Q: What does ML-r2SCAN+U give for Cr4V4ZrHf3O24 [#102]?
A: The speed of sound (longitudinal) is 7.62 km/s.